A fitted model's guesses (not calculations)

Crystal & Symmetry & Functional & Refractive index n$_{c}$ at 589 nm \\
\hline
Li5 Mg3 Ni2 O10 Rb5 & Cmc2$_{1}$, no. 36 & ML-r²SCAN shifted to the HSE06 gap with spin–orbit coupling & 1.74 \\
O5 Si1 Sn3 & Pnma, no. 62 & ML-r²SCAN shifted to the HSE06 gap with spin–orbit coupling & 2.43 \\